Within ML-r²SCAN with HSE06 band edges, a chlorine-on-oxygen substitution in NaPr(SeO4)2 [#2] (remark: further charges may be stable; 4f levels left out) is found to have a (-/0) level relative to the valence band maximum of 2.96 eV.